ML estimates for real and hypothetical materials.

ML-r2SCAN meta-GGA run on RuZn3 in contact with InGaAs2(001) finished: interface energy = 0.83 J/m²
ML-RPBE run on La2Ta3Zn2(001) [I4/mmm, #139] finished: adsorption energy of Cl by RPBE = -2.55 eV
ML-HSE06 hybrid DFT run on Y4AlGaO9 [Amm2, #38] finished: electronic permittivity = 3.55
ML-HSE06 + spin-orbit coupling run on MgZnO (Mg fraction 0.125)/InGaN (In fraction 0.125) heterojunction on Cd0.1875Zn0.8125O(10−10) (remark: this method failed a lab check) finished: electron barrier from the first layer into the second = -0.17 eV
ML-r2SCAN meta-GGA run on Ca2BiRuO6 [P21/c, #14], neutral point defect Va_O, O-rich growth conditions finished: formation energy = 3.11 eV
ML-r2SCAN+U+rVV10 run on KRb4NaTi2Br6Cl6 [P21/m, #11] finished: hole mass = 15.8 m_e
ML-HSE06 hybrid DFT run on Sr3MgPtO6 [R-3c, #167], point defect N_O (remark: further charges may be stable) finished: transition level above valence band (0/-1) = 2.06 eV
ML-PBEsol + spin-orbit coupling run on Sr5VSn3 [P-6m2] finished: resistivity at 300 K = 186 μΩ cm
an ML model of a learned potential run on Si0.64La0.29Ti0.07O1.86 glass finished: density = 3.56 g/cm³
an ML model of a dielectric-dependent hybrid + spin-orbit coupling run on YLuO3/BiGaO3 heterojunction on KTaO3(001) (remark: this method failed a lab check) finished: electron barrier from the first layer into the second = -2.77 eV
ML-HSE06 hybrid DFT run on Li2Zr9C6O6 [C2/m, #12] finished: predicted band gap = 0.00 eV
ML-r2SCAN meta-GGA run on NaAlSi [P4/nmm, #129], single Si ↔ Al site swap, charge: 0 finished: energy to exchange two nearby atoms = 1.58 eV
ML-r2SCAN meta-GGA run on Y2MgZn4Fe3 [P-4m2, #115] finished: formation energy = -0.07 eV per atom
ML-r2SCAN+rVV10 run on stack of two Nb3Br8 monolayers (remark: this method failed a lab check) finished: work of separation = 0.235 J/m²
ML-HSE06 + spin-orbit coupling run on In0.8125Ga0.1875As/In0.875Ga0.125P on GaAs0.125Sb0.875(001) (remark: this method failed a lab check) finished: hole barrier from the first layer into the second = 0.24 eV
ML-r2SCAN meta-GGA run on GdBiO2S [P21/m] (remark: without LO-TO splitting) finished: highest zone-center phonon frequency = 528 cm⁻¹
ML-r2SCAN+rVV10 with HSE06 band edges run on Cu(111)/BaF2(110) interface finished: electron barrier = 4.08 eV
ML-HSE06 hybrid DFT run on ZnBeGe2N4 [I-4, #82], point defect S_N (remark: further charges may be stable) finished: transition level above valence band (+1/0) = 3.61 eV
ML-r2SCAN meta-GGA run on MgIrP [P21/c] finished: plasma frequency = 1.88 eV
ML-r2SCAN meta-GGA run on Pt(Y) alloy at 500 K finished: free energy of segregation to grain boundaries = -0.75 eV
ML-r2SCAN meta-GGA run on Sc7Co8B3Ru3Au2(104) [P4/mmm, #123] finished: work function = 4.11 eV
ML-HSE06 hybrid DFT run on B2H8NCaO6P2 [P-1, #2], point defect Va_Ca (remark: further charges may be stable) finished: transition level above valence band (0/-1) = 1.58 eV
ML-r2SCAN+rVV10 run on Li8PuS6 [R-3] finished: static dielectric constant = 10.8
ML-r2SCAN meta-GGA run on amorphous W71Si29 (remark: a learned potential made the glass; the modulus is about 15% above a fully relaxed glass's) finished: Young's modulus = 234 GPa
ML-r2SCAN meta-GGA run on Zr4AlGaPb2F16 [P-1, #2] finished: predicted band gap = 1.63 eV
an ML model of a dielectric-dependent hybrid + spin-orbit coupling run on β-Al0.5In0.25Ga1.25O3/β-Al1.5In0.5O3 on β-Al1.25Ga0.75O3(−201) (remark: this method failed a lab check) finished: electron barrier from the first layer into the second = 0.70 eV
ML-r2SCAN+D3 run on Te0.46Se0.3As0.24 glass (remark: a learned potential made the glass) finished: formation energy = 0.07 eV/atom
ML-r2SCAN meta-GGA run on NbHfSi [Fdd2], (100) surface finished: work function = 4.07 eV
ML-r2SCAN meta-GGA run on silicon tantalum oxynitride glass (Ta/(Si+Ta) = 0.14, N/(N+O) = 0.29) (remark: a learned potential made the glass) finished: predicted gap with tail states = 2.47 eV
ML-r2SCAN meta-GGA run on Al3BC [P63/mmc], (10-11) surface, from the bulk band edges finished: ionization potential = 3.91 eV
ML-r2SCAN+rVV10 run on Si0.93Te0.07Ox glass (remark: a learned potential made the glass) finished: Young's modulus = 64 GPa
ML-r2SCAN with HSE06 band edges run on TiIr3 in contact with H-terminated diamond(100) (remark: this method failed a lab check) finished: electron barrier = 4.80 eV